Neural-network predictions for possibly hypothetical materials (not first-principles results)

Formula & Space group & Case & Functional & Remark & (0/+1) donor level above the valence band [eV] \\
\hline
cadmium diphosphide (CdP₂) & #98 & selenium-on-phosphorus substitution (Se(P)) & ML-r2SCAN with HSE06 band edges & further charges may be stable & 1.4 \\
MgF2 & P42/mnm & S on F's site & ML-r2SCAN with HSE06 band edges & further charges may be stable & 3.0 \\